Machine-learning estimates, not calculations

ferroelectric orthorhombic HfO₂, (La_{Hf}–Oᵢ) defect complex; surrogate HSE06; pairing energy (positive means attraction) for Fermi level at the host's own trapped hole's level: 0.51 eV
HfSiO₄ (I4₁/amd), (Mg_{Si}–Ta_{Hf}) defect complex; ML-HSE06; pairing energy (positive means attraction) for Mg_{Si} (q = +1) + Ta_{Hf} (q = +1) → (Mg_{Si}–Ta_{Hf}) (q = +2): 0.21 eV
3C-SiC, Si-vacancy-assisted migration of Si-site Cl, singly negative; surrogate r2SCAN; migration barrier: 4.59 eV
low quartz (SiO₂), (Ge_{Si}–Si_{O}) defect complex; ML-HSE06; pairing energy (positive means attraction) for neutral pair from neutral constituents: 1.4 eV
ceria (CeO₂) (Fm3̄m), (Cl_{O}–Si_{Ce}) defect complex; ML-HSE06; pairing energy (positive means attraction) for Cl_{O} (q = +3) + Si_{Ce} (q = +1) + h⁺ → (Cl_{O}–Si_{Ce}) (q = +5): 0.95 eV
alpha-quartz GeO2 (P3121), Al on Ge's site next to Si on Ge's site; ML-HSE06; pairing energy (positive means attraction) for Fermi energy at the conduction band edge: -0.02 eV
β-Si₃N₄ (P6₃/m), (Te_{N}–Hᵢ) defect complex; ML-predicted HSE06 (remark: shallow levels aren't counted); (0/2-) CTL above the VBM: 5.36 eV
ZrO2 (P21/c), N migration by the vacancy mechanism, monoclinic, on O's site, paired with a vacancy of O, charge +3; ML-predicted HSE06; migration barrier: 1.91 eV
InGaZnO₄ (P2/m), (Sn_{In}–Sn_{Zn}) defect complex, an ordered alloy; estimated HSE06; pairing energy (positive means attraction) for Sn_{In} (q = +1) + Sn_{Zn} (q = +1) + e⁻ → (Sn_{In}–Sn_{Zn}) (q = +1): -0.31 eV
wurtzite GaN (P63mc), interstitial Be next to interstitial Fe; estimated HSE06 (remark: shallow levels aren't counted); (2+/+) CTL below the CBM: 0.12 eV
alpha-Al₂O₃ (R3̄c), (N_{O}–Sr_{Al}) defect complex; ML-predicted HSE06 (remark: shallow levels aren't counted); (4+/3+) CTL above the VBM: 0.58 eV
hexagonal La2O3 (P-3m1), Fe on La's site next to Re on La's site; ML-predicted HSE06; pairing energy (positive means attraction) for Fe_{La} (q = -1) + Re_{La} (q = -1) → (Fe_{La}–Re_{La}) (q = -2): 0.58 eV